Formula  Symmetry  Case  Theory  Heat of solution ΔH_sol from the pure element [eV]
hexagonal metallic silver  P6₃/mmc  Sb in dilute solid solution  ML-r2SCAN meta-GGA  0.2
Mn  Im-3m  dilute Ta solute  ML-r2SCAN meta-GGA  0.0
fcc palladium  -  S in dilute solid solution  ML-r2SCAN meta-GGA  0.3
hexagonal hafnium metal  P6/mmm  Sn in dilute solid solution  ML-r2SCAN meta-GGA  -0.7
Cu  Fm-3m  dilute S solute  ML-r2SCAN meta-GGA  0.7
tetragonal elemental tin  I4/mmm  Bi in dilute solid solution  ML-r2SCAN meta-GGA  0.3
bcc platinum  -  Rh in dilute solid solution  ML-r2SCAN meta-GGA  -0.2
Rh  Fm-3m  dilute Ge solute  ML-r2SCAN meta-GGA  -0.8
β-wolfram  -  Ga in dilute solid solution  ML-r2SCAN meta-GGA  0.5
Al  Fm-3m  dilute Ni solute  ML-r2SCAN meta-GGA  -0.9